| Crystal | Symmetry | Theory | Remark | Result |
|---|---|---|---|---|
| (20-3)-oriented Pd2Ge5 surface | C2/m | ML-r2SCAN+rVV10 | - | work function φ 4.6 eV |
| CaScIn2Pd | C2/m | ML-hybrid DFT (HSE06) | - | predicted VBM–CBM gap 0.0 eV |
| Y2Zn | I4/mmm | ML-DFT (r2SCAN) | - | shear modulus 34 GPa |
| HfRu/Si(001) stack | - | ML-r2SCAN with HSE06 band edges | this method failed a lab check | Schottky barrier Φn 0.4 eV |
| TiGeSe4 | Imm2 | ML-DFT (r2SCAN) | - | ε_elec from r2SCAN 11 |
| amorphous Al64Ga26B10 oxynitride with 46% N | - | ML-r2SCAN+rVV10 | a learned potential made the glass | density ρ 3.6 g/cc |
| HgZnS2 | P-4m2 | ML-DFT (r2SCAN) | - | static k value 15 |
| PdGa5/ZnTe(110) stack | - | ML-r2SCAN with HSE06 band edges | this method failed a lab check | Schottky barrier Φn 1.1 eV |
| (101)-oriented TmAlB4 surface | Cmmm | ML-DFT (r2SCAN) | - | work function φ 4.0 eV |
| (210)-oriented C9H14O5 surface | P2_1 | ML-r2SCAN+U+rVV10 | - | ionisation energy 6.2 eV |
| Mo2B/6H-SiC(000-1) stack | - | ML-DFT (r2SCAN) | - | interface energy E_int 2.5 J/m2 |
| La7Sc8ThO24 | Cm | ML-DFT (r2SCAN) | - | shear modulus 79 GPa |